Within ML-r2SCAN, Ta and V on each other's sites in Ta3V in Fm-3m (charge: 0) is found to have a total energy change on exchanging the positions of two nearby atoms of 0.2 eV.
Within ML-r2SCAN, Al and Ba on each other's sites in Ba6Al10Si5Ag15 in Immm (charge: 0) is found to have a total energy change on exchanging the positions of two nearby atoms of 1.9 eV.